# Output of a DFT surrogate for materials that may not exist (not calculations)

crystal; space group; theory; incompressibility K [GPa]
Au7Ge6Yb4; Im-3m, no. 229; ML-r2SCAN; 97
KRbCa2Br6; Pm-3m; ML-r²SCAN+rVV10; 25
Al3PdY2; P63/mmc, no. 194; ML-r2SCAN; 95
FrH6Li2N3; Cmcm, no. 63; ML-r²SCAN+rVV10; 20
Hf2Pd3Pt3Si2V2; P63mc, no. 186; ML-r2SCAN; 192
Fe7Ru; Im-3m, no. 229; ML-r2SCAN; 189
LaY3Mg6Pd8; P-3m1; ML-r2SCAN; 80
Cu2GeMn; P4/mmm, no. 123; ML-r2SCAN; 121
Br6K4Mg; R-3c, no. 167; ML-r²SCAN+rVV10; 18
Ba2HfO6Pt; R-3m, no. 166; ML-r2SCAN; 136
B2C2Sr; P4/mbm, no. 127; ML-r2SCAN; 116
Mg4ScTiMo2O12; C2; ML-r²SCAN+U; 178